Learned estimates of DFT results for possibly hypothetical materials:

With ML-r²SCAN, we obtain for Au3LaZn2(311) surface (C2/m) a surface energy per unit area of 0.9 J m-2. Calculations on TaMgAlSiOx glass (Ta:Mg:Al:Si = 34:33:24:9) with ML-r²SCAN (remark: a learned potential made the glass) yield an energy of formation per atom of -3.0 eV atom⁻¹. With ML-HSE06, we obtain for Br5KMg2 (Cmcm) a predicted bandgap energy of 4.9 eV. Calculations on Pd and Si on each other's sites in Sc2PdSi3 (P63/mmc) (charge: 0) with ML-r²SCAN yield a swap energy ΔE_swap for two nearby atoms of 1.0 eV. With ML-r2SCAN+rVV10 with HSE06 band edges, we obtain for arsenic replacing germanium in ordered GeTe0.5Se0.5 (Pm) (at the defect's most favorable μ limit) (remark: further charges may be stable) a defect formation energy with EF halfway between the VBM and CBM of 0.6 eV. Calculations on BiNNd3 (Pm-3m) with ML-r²SCAN yield a ΔEf of -1.1 eV atom⁻¹. Calculations on amorphous P0.8Ta0.2O1.11N0.12 on Ge with ML-r2SCAN with hybrid band edges (remark: a learned potential made the glass; this method failed a lab check) yield a conduction band discontinuity (P0.8Ta0.2O1.11N0.12 relative to Ge) of 2.9 eV. Calculations on the Ni–Te exchange defect in Ni9SeTe9Ti2 (I212121) (charge: 0) with ML-r2SCAN+rVV10 yield a swap energy ΔE_swap for two nearby atoms of 3.2 eV. With ML-r2SCAN+rVV10, we obtain for AuBr2Cl2Cs (C2/c) a me* of 2.1 m0. With ML-r2SCAN+rVV10, we obtain for monolayer TiS3 on Ru(10-11) an unrelaxed interfacial cleavage energy of 4.2 J m-2. Calculations on arsenic replacing selenium in Bi4P6Se18 (P-1) with ML-r2SCAN+rVV10 with HSE06 band edges (remark: further charges may be stable) yield a transition level ε(0/+) measured from the VBM of 0.6 eV. Calculations on nickel replacing magnesium in CdHgMg2Se4 (I-42m) with ML-r2SCAN+rVV10 with HSE06 band edges (remark: further charges may be stable) yield a transition level ε(0/+) measured from the VBM of 0.4 eV. Calculations on Al3SiSr (I4mm) with ML-r²SCAN yield a predicted bandgap energy of 0.0 eV. With ML-r²SCAN, we obtain for Pb5S5Sb(20-1) surface (C2/m) a surface energy per unit area of 0.2 J m-2. Calculations on Al-Si-Ba-O-N glass (cation ratio Al:Si:Ba = 54:37:9, N/(N+O) = 0.41) with ML-r2SCAN with HSE06's shift (remark: a learned potential made the glass; this method failed a lab check) yield a predicted Tauc optical gap of 4.8 eV. Calculations on Nb-Si-O-N glass (cation ratio Nb:Si = 51:49, N/(N+O) = 0.58) with ML-r²SCAN (remark: a learned potential made the glass) yield an εs of 17.